Approximate values from a learned model:

| formula | space group | functional | onset of direct absorption at 10 per μm [eV] |
|---|---|---|---|
| BaCuP2O7 | P-1 | ML-r2SCAN shifted to the HSE06 gap | 4.83 |
| LaNiTeO₆ | P3̄1c | ML-r2SCAN+U shifted to the HSE06 gap | 2.86 |
| RaMn₂As₂ | I4/mmm | ML-r2SCAN shifted to the HSE06 gap | 1.96 |
| C18H48GeLa4 | R3 | ML-r2SCAN+rVV10 shifted to the HSE06 gap | 5.03 |
| C10H10BBr3CuF4N2S2 | P-1 | ML-r2SCAN+rVV10 shifted to the HSE06 gap | 3.81 |
| CsCuZrF₇ | P6̄ | ML-r2SCAN shifted to the HSE06 gap | 6.64 |
| C₁₆H₂₂N₂As₄S | P1 | ML-r2SCAN+rVV10 shifted to the HSE06 gap | 3.55 |
| AlBiTe₃ | P2₁/m | ML-r2SCAN+rVV10 shifted to the HSE06 gap | 1.92 |
| YAg₂SbS₄ | P2/m | ML-r2SCAN shifted to the HSE06 gap | 2.13 |
| Ca₃C₃Te | P6̄m2 | ML-r2SCAN shifted to the HSE06 gap | 2.70 |
| Sr₂SiO₄ | Pna2₁ | ML-r2SCAN shifted to the HSE06 gap | 7.38 |
| C₁₂H₁₀HgSe₂ | P2₁/c | ML-r2SCAN+rVV10 shifted to the HSE06 gap | 3.58 |